Machine-learning estimates, not calculations

- orthorhombic Si2N2O, Pt atom at an interstitial site [+1]: estimated r2SCAN migration barrier 0.65 eV